# Machine-learning estimates for known or invented materials (not simulated directly)

With ML-r²SCAN, we obtain for HgAg5Mg (space group P6_3/mmc, hexagonal) a density ρ of 9.9 g/cm^3.
Calculations on Au4PdLa (space group F-43m, cubic) with ML-r²SCAN yield a density ρ of 14.5 g/cm^3.
Calculations on Sr8Sc2TiPdN4O2 (space group I-4) with ML-r²SCAN yield a density ρ of 4.15 g/cm^3.
With ML-r2SCAN+rVV10, we obtain for TlCs2Br5 (space group Pnma, orthorhombic) a density ρ of 4.86 g/cm^3.
With ML-r2SCAN+U, we obtain for Cs2VW3O12 (space group R-3m) a density ρ of 6.61 g/cm^3.
With ML-r2SCAN+rVV10, we obtain for CaLiRb5Cl8 (space group I422, tetragonal) a density ρ of 2.79 g/cm^3.
Calculations on Ta5W17GaSe (space group I4mm) with ML-r²SCAN yield a density ρ of 17.6 g/cm^3.
With ML-r2SCAN+rVV10, we obtain for CuCrO4 (space group Imma) a density ρ of 4.19 g/cm^3.